Surrogate-model predictions

ML-estimated r2SCAN+rVV10 predicts that rhombohedral LiRhO₂(0001) with a rocksaline MgMoN₂(101̄0) overlayer has a work of separation of 1.3 J m-2.
ML-estimated r2SCAN+rVV10 gives cuprite cuprous oxide (110) with a cubic cobalt monosilicide (110) overlayer (remark: this method failed a lab check: work of separation) a work of separation of 2.5 J m-2.
ML-estimated r2SCAN+rVV10 gives osmium(0001) deposited on TaN-ended tantalum nitride (101̄1) (tungsten carbide type) (remark: this method has passed no lab check, and failed one on pairs that react) a work of separation of 4.1 J m-2.
ML-estimated r2SCAN+rVV10 gives Pbca PdS2(001) on Fm-3m Ba2MgWO6(100) a work of separation of 0.7 J m-2.
ML-estimated r2SCAN+rVV10 gives tetragonal platinum(II) sulfide (110) with an orthorhombic copper cadmium germanium sulfide (110) overlayer a work of separation of 0.9 J m-2.
ML-estimated r2SCAN+rVV10 predicts that rutile ruthenium dioxide (100) with a monoclinic Hf₂Te(001) overlayer has a work of separation of 2.1 J m-2.
ML-estimated r2SCAN+rVV10 predicts that orthorhombic rhodium(III) sulfide (100) with a fcc rhodium(100) overlayer (remark: this method failed a lab check: work of separation) has a work of separation of 2.9 J m-2.
ML-estimated r2SCAN+rVV10 gives tetragonal zinc germanium arsenide (110) with a cubic cobalt aluminide (110) overlayer (remark: this method failed a lab check: work of separation) a work of separation of 2 J m-2.
ML-estimated r2SCAN+rVV10 gives hexagonal niobium diboride (112̄0) with a fcc lead(110) overlayer a work of separation of 1.6 J m-2.
ML-estimated r2SCAN+rVV10 gives rhombohedral Pt₃Te₄(0001) with a cubic Co₂MnSi(111) overlayer a work of separation of 2.5 J m-2.
ML-estimated r2SCAN+rVV10 gives tetragonal cadmium tin arsenide (110) with a hexagonal LaCu₂(0001) overlayer (remark: this method failed a lab check: work of separation) a work of separation of 1.7 J m-2.
ML-estimated r2SCAN+rVV10 gives monoclinic manganese phosphorus trisulfide (001) with a trigonal SrZn₂P₂(0001) overlayer a work of separation of 0.3 J m-2.
ML-estimated r2SCAN+rVV10 predicts that cubic cobalt monosilicide (110) with a hexagonal technetium(101̄1) overlayer has a work of separation of 4.4 J m-2.
ML-estimated r2SCAN+rVV10 gives orthorhombic lanthanum chromite (100) with a cubic ScPtSb(110) overlayer a work of separation of 1.8 J m-2.
ML-estimated r2SCAN+rVV10 gives tetragonal InPS₄(100) with a tetragonal strontium disulfide (112) overlayer a work of separation of 0.4 J m-2.
ML-estimated r2SCAN+rVV10 predicts that orthorhombic antimony selenide (101) with an α-Al(110) overlayer (remark: this method failed a lab check: work of separation) has a work of separation of 0.7 J m-2.